Estimates from a network trained on simulations for real and hypothetical materials (not simulated directly).

* hexagonal La2Ga2Fe2CoGe7 in No. 191: ML-r2SCAN meta-GGA shear modulus μ 59 GPa
* cubic Sr3Cr2Si3O12 in No. 230: ML-r²SCAN+U shear modulus μ 89 GPa